Machine-learning estimates, not calculations

At the surrogate r2SCAN+rVV10 level, P6/mmm NbAu2(10-11) on R-3m RbSmS2(0001) (remark: this method failed a lab check: work of separation) shows a work of separation of 0.45 J/m².

According to surrogate r2SCAN+rVV10, ZrN (100) on a LaSn3 (111) substrate has a work of separation of 1.36 J/m².

At the surrogate r2SCAN+rVV10 level, MgB4 (100) on a LaSeF (0001) substrate shows a work of separation of 1.09 J/m².

At the surrogate r2SCAN+rVV10 level, BaZnOS (010) on a BaZrO3 (100) substrate shows a work of separation of 0.63 J/m².

At the surrogate r2SCAN+rVV10 level, BaF2 (111) on a Mg3Sb2 (0001) substrate shows a work of separation of 1.21 J/m².

According to surrogate r2SCAN+rVV10, the K (110)–TeO2 (101) interface (remark: this method failed a lab check: a work of adhesion's change between two substrates) has a work of separation of 1.05 J/m².

According to surrogate r2SCAN+rVV10, F-43m BeTe(110) on Pmc21 InGaN2(010) [wurtzite (10-10)] has a work of separation of 1.95 J/m².

At the surrogate r2SCAN+rVV10 level, the Be (0001)–YF3 (001) interface (remark: this method failed a lab check: a work of adhesion's change between two substrates) shows a work of separation of 0.53 J/m².

According to surrogate r2SCAN+rVV10, Na2S (111) on an AgAlS2 (110) substrate has a work of separation of 0.36 J/m².

According to surrogate r2SCAN+rVV10, orthorhombic CaSnO3 (001) on a CuInS2 (110) substrate has a work of separation of 1.07 J/m².

According to surrogate r2SCAN+rVV10, the Ga (010)–Pb-terminated PbTiO3 (100) interface (remark: this method failed a lab check: a work of adhesion's change between two substrates) has a work of separation of 0.55 J/m².

According to surrogate r2SCAN+rVV10, Pm-3m YbPd(111) on P-3m1 CaMg2As2(0001) (remark: this method failed a lab check: work of separation) has a work of separation of 1.55 J/m².